Estimates, from a fitted model

At room temperature the ML-estimated electron affinity EA of AlZn6As5 is approximately 3.7 eV.